Task: estimate the ML-r²SCAN+rVV10 with HSE06 band edges result for P-31m CdAs2O6(10-12) on I-42d CuGaSe2(101).
Answer: valence-band offset (film minus the substrate) -3.31 eV

Q: What does ML-r²SCAN+rVV10 with HSE06 band edges give for a Ge4As2Te7 (0001)/LaCuO2 (11-20) stack?
A: The valence-band offset (film minus the substrate) is 0.90 eV.

Q: What does ML-r²SCAN+rVV10 with HSE06 band edges give for a SrMg2As2 (10-11)/TiO2 (101) [P42/mnm] stack?
A: The valence-band offset (film minus the substrate) is 2.74 eV.

Task: estimate the ML-r²SCAN+rVV10 with HSE06 band edges result for a MoSe2 (0001)/4H SiC (10-10) stack.
Answer: valence-band offset (film minus the substrate) 0.74 eV

Q: What does ML-r²SCAN+rVV10 with HSE06 band edges give for a BaF2 (111)/InGa3N4 (010) [wurtzite (11-20)] stack?
A: The valence-band offset (film minus the substrate) is -4.35 eV.

Q: What does ML-r²SCAN+rVV10 with HSE06 band edges give for Fm-3m PbSe(110) on Fm-3m KBr(100), fit 2?
A: The valence-band offset (film minus the substrate) is 2.54 eV.

Q: What does ML-r²SCAN+rVV10 with HSE06 band edges give for a MoSe2 (0001)/CuAlSe2 (110) stack?
A: The valence-band offset (film minus the substrate) is 0.60 eV.

Q: What does ML-r²SCAN+rVV10 with HSE06 band edges give for Imma Zn2SnO4(010) [spinel (110)] on P63/mmc AgAlO2(10-10)?
A: The valence-band offset (film minus the substrate) is -0.30 eV.

Q: What does ML-r²SCAN+rVV10 with HSE06 band edges give for a GaAs (100)/InN (11-20) stack?
A: The valence-band offset (film minus the substrate) is 0.90 eV.

Q: What does ML-r²SCAN+rVV10 with HSE06 band edges give for a Si (100)/Bi2MgO6 (100) stack?
A: The valence-band offset (film minus the substrate) is 1.70 eV.

Task: estimate the ML-r²SCAN+rVV10 with HSE06 band edges result for a RbYS2 (11-20)/ThOTe (001) stack.
Answer: valence-band offset (film minus the substrate) -0.25 eV

Task: estimate the ML-r²SCAN+rVV10 with HSE06 band edges result for a ScAlN2 (100) [wurtzite (11-20)]/MgO (100) stack.
Answer: valence-band offset (film minus the substrate) 2.28 eV

Task: estimate the ML-r²SCAN+rVV10 with HSE06 band edges result for a RbSmO2 (10-14)/CaAu2O4 (110) [I41/a] stack (remark: 4f levels left out).
Answer: valence-band offset (film minus the substrate) 0.14 eV

Q: What does ML-r²SCAN+rVV10 with HSE06 band edges give for a K3P (10-10)/MoSe2 (0001) stack?
A: The valence-band offset (film minus the substrate) is 0.76 eV.

Task: estimate the ML-r²SCAN+rVV10 with HSE06 band edges result for P42/mnm MnF2(100) on Pmn21 Cu2HgSiSe4(110).
Answer: valence-band offset (film minus the substrate) -1.76 eV

Task: estimate the ML-r²SCAN+rVV10 with HSE06 band edges result for an ilmenite-type CaSnO3 (01-12)/Ba2ZrS4 (110) stack.
Answer: valence-band offset (film minus the substrate) -1.99 eV

Q: What does ML-r²SCAN+rVV10 with HSE06 band edges give for a TlInSe2 (110)/KDyS2 (0001) stack (remark: 4f levels left out)?
A: The valence-band offset (film minus the substrate) is 0.74 eV.

Task: estimate the ML-r²SCAN+rVV10 with HSE06 band edges result for a CaMg2As2 (0001)/Sn3N4 (0001) [P63/m] stack.
Answer: valence-band offset (film minus the substrate) 1.16 eV

Q: What does ML-r²SCAN+rVV10 with HSE06 band edges give for a BaMgF4 (010)/CaMg2As2 (0001) stack?
A: The valence-band offset (film minus the substrate) is -6.87 eV.

Task: estimate the ML-r²SCAN+rVV10 with HSE06 band edges result for a PbZrO3 (001)/AlGaN2 (100) [wurtzite (11-20)] stack.
Answer: valence-band offset (film minus the substrate) -0.68 eV

Task: estimate the ML-r²SCAN+rVV10 with HSE06 band edges result for P-1 HfZrO4(001) [baddeleyite (001)] on Fd-3m Ge(111), fit 3.
Answer: valence-band offset (film minus the substrate) -4.06 eV

Q: What does ML-r²SCAN+rVV10 with HSE06 band edges give for a TeO2 (101)/RbHgF3 (110) stack?
A: The valence-band offset (film minus the substrate) is -0.09 eV.

Q: What does ML-r²SCAN+rVV10 with HSE06 band edges give for a MgCl2 (0001)/MgBr2 (0001) stack, lattice match 2?
A: The valence-band offset (film minus the substrate) is -1.11 eV.

Task: estimate the ML-r²SCAN+rVV10 with HSE06 band edges result for a hexagonal GaN (10-10)/Cu2CdSiTe4 (001) stack.
Answer: valence-band offset (film minus the substrate) -1.46 eV

Task: estimate the ML-r²SCAN+rVV10 with HSE06 band edges result for I-42d ZnGeAs2(110) on Fm-3m MgSe(100).
Answer: valence-band offset (film minus the substrate) 1.22 eV

Task: estimate the ML-r²SCAN+rVV10 with HSE06 band edges result for a K3Bi (10-11)/CuInS2 (110) stack.
Answer: valence-band offset (film minus the substrate) 0.93 eV

Q: What does ML-r²SCAN+rVV10 with HSE06 band edges give for a KF (100)/SrTiO3 (110) stack?
A: The valence-band offset (film minus the substrate) is -2.50 eV.

Q: What does ML-r²SCAN+rVV10 with HSE06 band edges give for a MgSb2O6 (100)/InP (110) stack?
A: The valence-band offset (film minus the substrate) is -2.61 eV.

Task: estimate the ML-r²SCAN+rVV10 with HSE06 band edges result for a hexagonal MoS2 (0001)/MgAl2O4 (110) stack.
Answer: valence-band offset (film minus the substrate) 2.13 eV

Task: estimate the ML-r²SCAN+rVV10 with HSE06 band edges result for an AgBr (100)/MgF2 (100) stack.
Answer: valence-band offset (film minus the substrate) 5.47 eV

Q: What does ML-r²SCAN+rVV10 with HSE06 band edges give for Fm-3m TmN(100) on Fm-3m Mg2Sn(110), fit 2 (remark: 4f levels left out)?
A: The valence-band offset (film minus the substrate) is -1.17 eV.

Task: estimate the ML-r²SCAN+rVV10 with HSE06 band edges result for an InGaAs2 (100) [zincblende (110)]/FeP2 (001) stack.
Answer: valence-band offset (film minus the substrate) 0.36 eV